Estimated by a model fitted to DFT

## orthorhombic Hf3AlN (001)/hexagonal TaS2 (0001) stack
estimated r2SCAN+rVV10 results
work of separation: 2.74 J/m²